orthorhombic GaCo2Zn2 [Immm]
functional: ML-r²SCAN, quasi-harmonic to first order
average linear CTE at 300 K (r2SCAN): 14.5 ppm/°C

Ni2CuC2 [P-3m1]
functional: ML-r²SCAN
mean linear CTE at 300 K: 10.3 ppm/°C

cubic Ga7Zn16Sc6 [Fm-3m]
functional: ML-r²SCAN, quasi-harmonic to first order
average linear CTE at 300 K (r2SCAN): 16.6 ppm/°C

tetragonal Ga2ZnS4 [I-42d]
functional: ML-r²SCAN+rVV10
mean linear CTE at 300 K: 7.1 ppm/°C

orthorhombic H21C24N5O8 [Pbcm]
functional: ML-r²SCAN
mean linear CTE at 300 K: 20.8 ppm/°C

trigonal Cu4Ni2Y3 [P3_221]
functional: ML-r²SCAN, quasi-harmonic to first order
average linear CTE at 300 K (r2SCAN): 13.7 ppm/°C

SnSCl [R-3m]
functional: ML-r²SCAN
mean linear CTE at 300 K: 22.7 ppm/°C

orthorhombic Co2Al2Mn6Th3 [Cmmm]
functional: ML-r²SCAN
mean linear CTE at 300 K: 12.6 ppm/°C

Mn9Si2Ge3B4 [Cmmm]
functional: ML-r²SCAN, quasi-harmonic to first order
average linear CTE at 300 K (r2SCAN): 12.2 ppm/°C

NiBe3 [Pmma]
functional: ML-r²SCAN, quasi-harmonic to first order
average linear CTE at 300 K (r2SCAN): 10.1 ppm/°C

hexagonal Zn3Ru [P6_3/mmc]
functional: ML-r²SCAN, quasi-harmonic to first order
average linear CTE at 300 K (r2SCAN): 14.3 ppm/°C

Zr2Ni7 [R-3m]
functional: ML-r²SCAN, quasi-harmonic to first order
average linear CTE at 300 K (r2SCAN): 9.7 ppm/°C

monoclinic C7H13Cl2N3O2 [P2_1]
functional: ML-r²SCAN
mean linear CTE at 300 K: 23.5 ppm/°C

orthorhombic NaBC [Amm2]
functional: ML-r²SCAN
mean linear CTE at 300 K: 9.7 ppm/°C

Dy4Tl5 [P63/mcm]
functional: ML-r²SCAN, quasi-harmonic to first order
average linear CTE at 300 K (r2SCAN): 16.8 ppm/°C

cubic Ga2MgS4 [Fd-3m]
functional: ML-r²SCAN
mean linear CTE at 300 K: 10.0 ppm/°C